Ca2HfSnO6 (R3, No. 146)
functional: ML-r²SCAN
CBM effective mass: 0.50 mₑ

Ga0.8125Al0.1875As0.25P0.75/In0.875Al0.125P on InP(001)
functional: ML-HSE06 with spin–orbit coupling
remark: this method failed a lab check
valence band offset E_v(Ga0.8125Al0.1875As0.25P0.75) − E_v(In0.875Al0.125P): 0.41 eV

HgBeS2 (I-42d, No. 122), (100) facet
functional: ML-r2SCAN+rVV10
E_vac − E_VBM: 6.30 eV

In4Hf3O12 (P-1, No. 2), (01-2) facet, from the bulk band edges
functional: ML-r²SCAN
E_vac − E_VBM: 7.08 eV

Cu3MoO6 (P-1, No. 2), (1-12) facet, from the bulk band edges
functional: ML-HSE06
E_vac − E_VBM: 7.67 eV

clinosafflorite (CoAs2), substitutional Si on the As site, growth conditions most conducive to defect formation
functional: ML-r2SCAN with HSE06 band edges
remark: further charges may be stable
defect formation energy at mid-gap: 0.65 eV

CaAuScTe3 (Cmcm, No. 63)
functional: ML-r²SCAN
hole effective mass: 0.37 mₑ

amorphous Hf92Si8 oxynitride with 50% N
functional: ML-r2SCAN+rVV10
remark: a learned potential made the glass
mass per unit volume: 9.64 g/cm3

largely disordered AuRh on top of amorphous ZrO2, interfacial oxygen 4.5 nm⁻²
functional: ML-r²SCAN
remark: a learned potential made the glass
unrelaxed W_sep: 2.19 J m⁻²

Ca2HoInSe5 (Cmc2_1, No. 36), (010) facet, from the bulk band edges
functional: ML-HSE06
remark: 4f levels left out
E_vac − E_VBM: 6.51 eV

NaAsTe (R-3, No. 148), antisite As on the Te sublattice
functional: ML-DD-RSH-CAM
remark: further charges may be stable
charge-state transition level (0/+) referenced to the VBM: 0.45 eV

Bi14Mo5O36 (C2), N on O's site, in the growth that favours it most
functional: ML-r2SCAN with HSE06 band edges
remark: further charges may be stable
defect formation energy at mid-gap: 2.57 eV

Hg3ZnS4 (I-42m, No. 121), temperature: 300
functional: ML-r²SCAN
κ_L (avg., isotopically pure, 300 K, r2SCAN-BTE): 0.59 W/m·K

RuV on top of amorphous SiO2
functional: ML-r²SCAN
remark: a learned potential made the glass; this method failed a lab check
effective workfunction Φ_eff: 4.14 eV

Pbca PdSe2(001) on R-3m CuGaO2(11-20)
functional: ML-r2SCAN+rVV10 with HSE06 band edges
valence band offset E_v(PdSe2) − E_v(CuGaO2): 0.38 eV

InClF2 (Pma2, No. 28)
functional: ML-r2SCAN+rVV10
estimated band gap: 3.14 eV

Rh5Co2 (R-3m, No. 166), (21-37) facet
functional: ML-r2SCAN+rVV10
vacuum work function: 5.03 eV

LaLu0.5Ga0.5O3/Ca0.5Pb0.5Sn0.5Ti0.5O3 heterojunction on a (001) Na0.5Ag0.5SbO3 substrate
functional: an ML model of a dielectric-dependent hybrid with spin–orbit coupling
remark: this method failed a lab check
conduction band offset E_c(Ca0.5Pb0.5Sn0.5Ti0.5O3) − E_c(LaGa0.5Lu0.5O3): -2.43 eV

In0.4375Al0.1875Ga0.375As0.5Sb0.5/Al0.5625In0.4375As heterojunction on a (001) In0.375Al0.625Sb substrate
functional: ML-HSE06 with spin–orbit coupling
remark: this method failed a lab check
conduction band offset E_c(In0.4375Al0.5625As) − E_c(In0.4375Al0.1875Ga0.375As0.5Sb0.5): 0.13 eV

Ge2O3 (R-3, No. 148), O monovacancy
functional: ML-DD-RSH-CAM
remark: further charges may be stable
charge-state transition level (-/0) referenced to the VBM: 3.40 eV

K5Co8S10 (P1, No. 1), (110) facet, from the bulk band edges
functional: ML-HSE06
E_vac − E_VBM: 4.57 eV

rhodium containing dissolved antimony at 450 kelvin
functional: ML-r²SCAN
free energy of grain boundary segregation: -0.70 eV

NaMnAlVCr (F-43m)
functional: ML-r²SCAN
shear modulus: 37.0 GPa

Rb2Tl3As2PtS11 (P1, No. 1), substitutional Ni on the Pt site, growth conditions most conducive to defect formation
functional: ML-r2SCAN+rVV10 with HSE06 band edges
remark: further charges may be stable
defect formation energy at mid-gap: 0.30 eV

crystalline Mo3Ir on top of amorphous ZrO2, interfacial oxygen 2 nm⁻²
functional: ML-r²SCAN
remark: a learned potential made the glass; this method failed a lab check
effective workfunction Φ_eff: 4.26 eV

Si16H16Ag2F6N2O6Se4 (P-1, No. 2)
functional: ML-HSE06
estimated band gap: 3.15 eV

In2CrVO6 (R3, No. 146)
functional: ML-r2SCAN+U
formation enthalpy: -2.15 eV/atom

Fm-3m NaI(100) on I4/mmm Rb2HgO2(001)
functional: ML-r2SCAN+rVV10 with HSE06 band edges
valence band offset E_v(NaI) − E_v(Rb2HgO2): -1.33 eV

Cd2BeTe3 (Cmc2_1, No. 36), at 300 kelvin
functional: ML-r2SCAN+rVV10
lattice thermal conductivity κ_l in the absence of isotopic disorder: 4.4 W/m·K

amorphous As31Sn42Se27
functional: ML-r2SCAN+rVV10
remark: a learned potential made the glass
formation energy per atom (E_form): -0.09 eV/atom

Mo8TcS15 (P3m1, No. 156), (0001) facet
functional: ML-r²SCAN
CO adsorption energy (r2SCAN): -0.60 eV

face-centered cubic Pd, Bi in dilute solid solution
functional: ML-r²SCAN
E_sol relative to the pure solute element: -0.96 eV